Machine-learning estimates, not calculations

* YB<sub>2</sub>(10-11)/SrHg(111) interface: surrogate r2SCAN+rVV10 work of separation 1.7 J/m²
* ThP(100)/SnF<sub>4</sub>(001) interface: surrogate r2SCAN+rVV10 (remark: this method failed a lab check: work of separation) work of separation 1.7 J/m²